Estimates for ideal, clean interfaces

film of TiAl3 (112) [I4/mmm] on NdRhO3 (100) [Pnma]
functional: surrogate r2SCAN+rVV10
remark: this method failed a lab check: work of separation
work per unit area to separate the interface into two free surfaces: 3.86 J m⁻²

film of ZrRh3 (100) [Pm-3m] on ScF3 (110) [Pm-3m]
functional: surrogate r2SCAN+rVV10
remark: this method failed a lab check: work of separation
work per unit area to separate the interface into two free surfaces: 1.13 J m⁻²

P63mc Ru7B3(10-10) on Pm-3n W(100)
functional: surrogate r2SCAN+rVV10
work per unit area to separate the interface into two free surfaces: 5.72 J m⁻²

I4122 CdAs2(100) on Fm-3m ZrO2(111)
functional: surrogate r2SCAN+rVV10
work per unit area to separate the interface into two free surfaces: 0.57 J m⁻²